Surrogate-model predictions

[ML-estimated r²SCAN+rVV10] wurtz-stannite AgCd₂GaS₄(110) with a hexagonal AuSn(101̄1) overlayer (remark: this method failed a lab check: work of separation): work of separation W_sep = 0.73 J m-2
[ML-estimated r²SCAN+rVV10] P4/mbm Hf3Ge2(110) on I4/mcm Ta5Si3(101): work of separation W_sep = 4.24 J m-2
[ML-estimated r²SCAN+rVV10] Pm-3m ZrRu(110) on Fm-3m Rh(110): work of separation W_sep = 4.98 J m-2
[ML-estimated r²SCAN+rVV10] α-Ti₃SiC₂(0001) with an orthorhombic AuSn₄(010) overlayer: work of separation W_sep = 3.45 J m-2